Surrogate-model predictions

Task: estimate the ML-predicted HSE result for the complex formed by a Be atom occupying an Al lattice site and a Hf atom occupying an Al lattice site in alpha-Al2O3.
Answer: binding energy (positive if they attract) (Be_Al(-1) + Hf_Al(+1) → Be_Al–Hf_Al(0)) 0.83 eV